Mg2ScNbN4 (space group P2/m) / ML-r²SCAN / clamped-ion dielectric permittivity ε(∞) 8.9
Lu2HfSnS6 (space group C2/m, #12) / ML-r²SCAN and r²SCAN+rVV10 / clamped-ion dielectric permittivity ε(∞) 7.37
iodine monofluoride (space group Cmcm, #63) / ML-HSE / clamped-ion dielectric permittivity ε(∞) 4.18
ZrPtSe4 (space group Pmn21, #31) / ML-HSE / clamped-ion dielectric permittivity ε(∞) 11.6
Ra3HgTa2O9 (space group P-3m1, #164) / ML-HSE / clamped-ion dielectric permittivity ε(∞) 4.43
Ca3LuFeIO7 (space group Cm, #8) / ML-HSE / clamped-ion dielectric permittivity ε(∞) 4.02
AuGaS2 (space group Ibam) / ML-r²SCAN and r²SCAN+rVV10 / clamped-ion dielectric permittivity ε(∞) 6.71
HfF4 (space group C2/c) / ML-r²SCAN / clamped-ion dielectric permittivity ε(∞) 2.67
Gd8Cr7Mo5O48 (space group P1) / ML-HSE06, on the structure from r²SCAN / clamped-ion dielectric permittivity ε(∞) 3.26
BaSb2O3(PO4)2 (space group R-3m, #166) / ML-HSE / clamped-ion dielectric permittivity ε(∞) 2.84
yttrium borate (space group Pc, #7) / ML-HSE06, on the structure from r²SCAN / clamped-ion dielectric permittivity ε(∞) 3.17
GaCN4H4 (space group P-1, #2) / ML-HSE / clamped-ion dielectric permittivity ε(∞) 2.84
CdZnSeS (space group Pmn21, #31) / ML-HSE / clamped-ion dielectric permittivity ε(∞) 5.59
ordered Mg0.5Zn0.5Te (space group P-4m2, #115) / ML-HSE / clamped-ion dielectric permittivity ε(∞) 6.08
Y3In2Al3O12 (space group Ia-3d, #230) / ML-r²SCAN / electronic part of the relative permittivity at the r²SCAN level 3.60
RbLaIn4Br8 (space group Pnnm, #58) / ML-r²SCAN / electronic part of the relative permittivity at the r²SCAN level 4.39
MnCu2F6 (space group C2/c) / ML-r²SCAN+U and HSE06 / clamped-ion dielectric permittivity ε(∞) 2.47
RbZnBe3F9 (space group P-6c2, #188) / ML-r²SCAN / clamped-ion dielectric permittivity ε(∞) 1.88
Rb2PtO2 (space group Immm) / ML-r²SCAN and r²SCAN+rVV10 / clamped-ion dielectric permittivity ε(∞) 4.14
ScHO (space group R-3m, #166) / ML-r²SCAN / clamped-ion dielectric permittivity ε(∞) 5.54
AcBi2O4Br (space group P4/mmm, #123) / ML-r²SCAN and HSE06 / clamped-ion dielectric permittivity ε(∞) 5.00
LaVN3 (space group C2/m, #12) / ML-r²SCAN / clamped-ion dielectric permittivity ε(∞) 10.6
Ba6Te5Se (space group C2/m, #12) / ML-HSE / clamped-ion dielectric permittivity ε(∞) 5.16
TlPb2LaSe4 (space group P2/m, #10) / ML-HSE / clamped-ion dielectric permittivity ε(∞) 10.4
C26H30O19 (space group C2) / ML-r²SCAN / clamped-ion dielectric permittivity ε(∞) 2.56
Cs2Rb6LiNbO7 (space group P1, #1) / ML-r²SCAN / electronic part of the relative permittivity at the r²SCAN level 2.98
Ba2BeTe3 (space group Pnma, #62) / ML-r²SCAN / electronic part of the relative permittivity at the r²SCAN level 6.24
Sr4B4Te7Pd6S9 (space group Pmn21) / ML-HSE / clamped-ion dielectric permittivity ε(∞) 7.90
BiGaO3 (space group Pmma, #51) / ML-HSE / clamped-ion dielectric permittivity ε(∞) 4.91
Cs3Tl6SbAt3F9 (space group P-1) / ML-r²SCAN / electronic part of the relative permittivity at the r²SCAN level 4.06
CsVTeO6 (space group Ima2) / ML-r²SCAN / clamped-ion dielectric permittivity ε(∞) 4.62
V5GaAg3O12 (space group P1, #1) / ML-r²SCAN+U and HSE06 / clamped-ion dielectric permittivity ε(∞) 5.62